Calculated results with some random noise added

## monoclinic HfO2 in P21/c, Mg on Hf's site next to Sc on Hf's site
approximate HSE06 results
remark: the host may rearrange around Mg_Hf(+1)
pair binding energy (positive means attraction) for (Mg_Hf–Sc_Hf)[0] formed from Mg_Hf[+1] + Sc_Hf[-1]: 0.64 eV